Values estimated by a neural network for known or invented materials:

ML-hybrid DFT (HSE06) run on tetragonal NiPO4 (I4_1md) finished: ε∞ = 8.2
ML-DFT (r2SCAN) run on orthorhombic BaLaGaO4 (P2_12_12_1) (remark: without LO-TO splitting) finished: highest Γ-point phonon frequency = 701 cm^-1
ML-hybrid DFT (HSE06) run on trigonal Pd2OsTe6 (P-31m) finished: estimated Eg = 0.00 eV
ML-DFT (r2SCAN) run on orthorhombic VON (I2_12_12_1) finished: ε∞ = 9.9
ML-r²SCAN with HSE06 band edges run on WNi4/Si(111) stack (remark: this method failed a lab check) finished: n-type barrier height = 0.57 eV
ML-hybrid DFT (HSE06) run on amorphous S61Ti30Y9 oxynitride with 13% N (remark: a learned potential made the glass) finished: estimated Eg including tail states = 3.38 eV
ML-r²SCAN+rVV10 run on orthorhombic Ca2SnO4(101)/rhombohedral B6As(10-11) interface (remark: this method failed a lab check) finished: work of separation per unit area = 2.08 J/m^2
ML-DFT (r2SCAN) run on La2YAu9C9 (C2/m) finished: estimated Eg = 0.00 eV